Estimates for ideal, clean interfaces

- tetragonal Nb$_{3}$B$_{2}$(100) on cubic ZnS(110): estimated r²SCAN+rVV10 (remark: this method failed a lab check: work of separation) interfacial work of separation 2.06 J m-2
- tetragonal Bi$_{2}$O$_{2}$Te(103) on hexagonal LaSeF(10-10): estimated r²SCAN+rVV10 interfacial work of separation 0.45 J m-2
- B-terminated MgB$_{2}$(10−14)/Co(0001) interface: estimated r²SCAN+rVV10 (remark: this method has passed no lab check, and failed one on pairs that react) interfacial work of separation 2.96 J m-2
- β-TeO$_{3}$(0001) on rhombohedral ZnGeO$_{3}$(0001): estimated r²SCAN+rVV10 interfacial work of separation 1.96 J m-2